At the ML-DFT (r2SCAN) level, Sr11Fe6O3 (001) in I4/mcm shows a specific surface energy of 0.5 J/m2. According to ML-DFT (r2SCAN), W3S on top of Al2O3 (remark: a learned potential made the glass; this method failed a lab check) has a gate electrode EWF of 4.2 eV. At the ML-hybrid DFT (HSE06) level, ZnCd2Te2S in Cmc2_1 shows an optical permittivity ε_opt of 6.5. At the ML-DFT (r2SCAN) level, Ru on BP (001) shows an energy per unit interface area of 1.6 J/m2. At the ML-r2SCAN+rVV10 level, amorphous In63Si27Ga10 oxide (remark: a learned potential made the glass) shows an E_form of -2.2 eV/atom. According to ML-DFT (r2SCAN), Sc3ClO (0001) in P321 has a specific surface energy of 0.7 J/m2. At the ML-hybrid DFT (HSE06) level, the (01-12) surface of Ca4ZnSe5 in R3m (from the bulk band edges) shows a valence band maximum below the vacuum level of 5.4 eV. At the ML-hybrid DFT (HSE06) level, amorphous Si76Zr24 oxynitride with 40% N (remark: a learned potential made the glass) shows an estimated gap with tail states of 3.6 eV. At the ML-DFT (r2SCAN) level, CaGa4 in Cm shows a bare plasma frequency ωpl of 3.2 eV. According to ML-hybrid DFT (HSE06), CuP3O9 in Cc has an optical permittivity ε_opt of 3.6. At the ML-r2SCAN+rVV10 level, Y2CuSb (122) in Amm2 shows a specific surface energy of 1.2 J/m2. According to ML-r2SCAN+rVV10, 2L-TaCrSe2 (remark: this method failed a lab check) has a work of separation W_sep of 0.39 J/m2. According to ML-DFT (r2SCAN), AgBiTeSe in R3m has a bulk elastic modulus of 51 GPa. At the ML-hybrid DFT (HSE06) level, NaHP2O6 in C2/c shows an optical permittivity ε_opt of 2.3. According to ML-DFT (r2SCAN), KAg(NO3)2 in P63/mmc (remark: without LO-TO splitting) has a highest Γ-point phonon frequency of 1439 cm-1. According to ML-DFT (r2SCAN), LaCuAgZn3 (11-20) in R3m has a r2SCAN-calculated adsorption energy E_ads for H2O of -0.9 eV. At the ML-DFT (r2SCAN) level, AlMo on amorphous HfO2 (remark: a learned potential made the glass) shows an unrelaxed work of separation of 2.1 J/m2. At the ML-r2SCAN+rVV10 level, the (0001) surface of LiScS2 in R-3m shows a specific surface energy of 0.6 J/m2. According to ML-DFT (r2SCAN), glassy ZrLaON (31.2 at.% Zr, 5.1 at.% La, 51 at.% O and 12.7 at.% N) (remark: a learned potential made the glass) has a zero-frequency dielectric constant of 26. At the ML-r2SCAN+rVV10 level, C2H10Ce2F10N2 in C2/c shows a heat of formation of -2.0 eV/atom. At the ML-DFT (r2SCAN) level, Li2Cd3Ga6S13 in R-3m shows a heat of formation of -0.8 eV/atom. At the ML-DFT (r2SCAN) level, Na5YO4 in Immm (remark: without LO-TO splitting) shows a highest Γ-point phonon frequency of 495 cm-1. According to ML-r2SCAN+rVV10, KOsCl6 in C2/m has an electron effective mass of 5 m0. According to ML-DFT (r2SCAN), V and W on each other's sites in ordered VW0.75Mo0.25 in Pmmm (charge: 0) has a total energy change on exchanging the positions of two nearby atoms of -0.2 eV.